Surrogate-model predictions for known or invented materials

With ML-r2SCAN+rVV10, we obtain for Sb₄S₅I₂ in Pnma a K0 of 23.4 GPa. With ML-r2SCAN+rVV10, we obtain for HgAlO₂F in Pnma a K0 of 165 GPa. Calculations on magnesium tantalum niobium nitride (Mg₄TaNb₃N₈) in R3̄m with ML-r²SCAN yield a K0 of 231 GPa. With ML-r²SCAN, we obtain for L12 LuPd₃ a K0 of 150 GPa.